# Approximate values from a learned model for materials that may not exist (not first-principles results)

crystal & symmetry & system & method & remark & result \\
\hline
Cd$_3$TeS$_2$ & No. 43 & Tm$_{Cd}$, in the growth regime where the defect forms most readily & ML-r2SCAN+rVV10 with HSE06 band edges & further charges may be stable & formation energy with Fermi level in mid gap 0.65 eV \\
Co$_{10}$Pt$_5$Rh$_{12}$ & No. 166 & - & ML-DFT (r2SCAN) & - & plasma frequency 4.92 eV \\
Cd2TeSe & I-42d & (110) surface & ML-r2SCAN+rVV10 & - & ionization energy 5.75 eV \\
MnIr$_4$As$_2$ & No. 136 & - & ML-DFT (r2SCAN) & - & shear modulus 69 GPa \\